Estimates for ideal, clean interfaces

{"compound": "ZrSi2 (010) [Cmcm]/Cu2ZnSnS4 (001) [I-4] stack", "method": "ML-predicted r2SCAN+rVV10", "remark": "this method failed a lab check: work of separation", "ideal work of separation [J m⁻²]": 2.53}
{"compound": "Ag2F (10-10) [P-3m1]/GdSb (100) [Fm-3m] stack", "method": "ML-predicted r2SCAN+rVV10", "ideal work of separation [J m⁻²]": 1.93}
{"compound": "TiB2 (0001) [P6/mmm]/BaI2 (001) [Pnma] stack", "method": "ML-predicted r2SCAN+rVV10", "remark": "this method failed a lab check: work of separation", "ideal work of separation [J m⁻²]": 1.2}
{"compound": "MnF2 (101) [P4_2/mnm]/RuGa2 (010) [Fddd] stack", "method": "ML-predicted r2SCAN+rVV10", "ideal work of separation [J m⁻²]": 0.79}
{"compound": "V (110) [Im-3m]/Ba3GeO (010) [Pnma] stack", "method": "ML-predicted r2SCAN+rVV10", "remark": "this method failed a lab check: work of separation", "ideal work of separation [J m⁻²]": 1.51}
{"compound": "RbHoSe2 (10-14) [R-3m]/CuGaS2 (110) [I-42d] stack", "method": "ML-predicted r2SCAN+rVV10", "ideal work of separation [J m⁻²]": 0.48}
{"compound": "C (110) [Fd-3m]/Nb2Se9 (001) [P-1] stack", "method": "ML-predicted r2SCAN+rVV10", "ideal work of separation [J m⁻²]": 0.98}
{"compound": "Pnnm Pd2B(010) on Cmcm NbB(001)", "method": "ML-predicted r2SCAN+rVV10", "ideal work of separation [J m⁻²]": 3.87}
{"compound": "Co2FeAl (100) [Fm-3m]/TbAs (100) [Fm-3m] stack", "method": "ML-predicted r2SCAN+rVV10", "ideal work of separation [J m⁻²]": 3.18}
{"compound": "PbBrF (001) [P4/nmm]/SiSe2 (110) [Ibam] stack", "method": "ML-predicted r2SCAN+rVV10", "ideal work of separation [J m⁻²]": 0.15}
{"compound": "Ti (0001)/SrSnO3 (001) interface", "method": "ML-predicted r2SCAN+rVV10", "remark": "this method failed a lab check: a work of adhesion's change between two substrates", "ideal work of separation [J m⁻²]": 4.95}
{"compound": "TaSb2 (001) [C2/m]/AlN (10-10) [P6_3mc] stack", "method": "ML-predicted r2SCAN+rVV10", "remark": "this method failed a lab check: work of separation", "ideal work of separation [J m⁻²]": 2.71}